Within ML-r2SCAN meta-GGA, rhombohedral Ca3Rh2(SeO3)6 [No. 167] is found to have a hole effective mass m_p* of 9.1 m_e.

Within ML-r2SCAN+rVV10, P41212 TeO2(100) on P-43m Cu3NbSe4(110) (remark: this method failed a lab check) is found to have a work of separation per unit area of 0.59 J/m^2.